Surrogate-model predictions

- film of ZrMo2O8(001) on TmOI(001): ML-estimated r2SCAN+rVV10 ideal work of separation 0.2 J m⁻²
- film of TmIn3(110) on Ba2ZnAs2(010): ML-estimated r2SCAN+rVV10 (remark: this method failed a lab check: work of separation) ideal work of separation 0.9 J m⁻²
- P-6m2 MoP(10-11) on P4/mcc NbTe4(100): ML-estimated r2SCAN+rVV10 ideal work of separation 1.4 J m⁻²
- film of Zr(0001) on CuPN2(110): ML-estimated r2SCAN+rVV10 (remark: this method failed a lab check: work of separation) ideal work of separation 4.3 J m⁻²
- film of Pm(0001) on ZrTe2(0001): ML-estimated r2SCAN+rVV10 ideal work of separation 1.7 J m⁻²
- film of CoSn2(100) on TaP(101): ML-estimated r2SCAN+rVV10 ideal work of separation 1.9 J m⁻²
- film of NbAs(001) on Al4C3(0001): ML-estimated r2SCAN+rVV10 (remark: this method failed a lab check: work of separation) ideal work of separation 2.4 J m⁻²
- film of Y5Ge3(10-10) on PtCoO2(01-12): ML-estimated r2SCAN+rVV10 ideal work of separation 3.4 J m⁻²
- film of cubic CuI(110) on LiAlSi(110): ML-estimated r2SCAN+rVV10 ideal work of separation 1.1 J m⁻²
- La(111) on HfSi2(111) (C49 structure): ML-estimated r2SCAN+rVV10 (remark: this method has passed no lab check, and failed one on pairs that react) ideal work of separation 2.9 J m⁻²
- film of V2AlC(0001) on TeO3(0001): ML-estimated r2SCAN+rVV10 (remark: this method failed a lab check: work of separation) ideal work of separation 9.2 J m⁻²
- film of Pt3Si(10-1) on Pd3B(001): ML-estimated r2SCAN+rVV10 ideal work of separation 3.6 J m⁻²